{"compound": "Ni(001) on HfC(001) (rock salt structure)", "method": "ML-r2SCAN+rVV10", "remark": "this method failed a lab check", "interfacial cleavage energy [J m⁻²]": 3.4}
{"compound": "AgAu₂Bi₃Pb₃S₉", "space_group": "R3m", "method": "ML-r2SCAN and HSE06", "ion-clamped dielectric constant": 10}